Ge₀.₄₃₇₅Si₀.₅₆₂₅/Ge₀.₁₈₇₅Si₀.₈₁₂₅ heterostructure on a (001) Si₀.₅Ge₀.₅ substrate by ML-HSE06 + spin-orbit coupling (remark: this method failed a lab check) => electron barrier from the first layer into the second -0.2 eV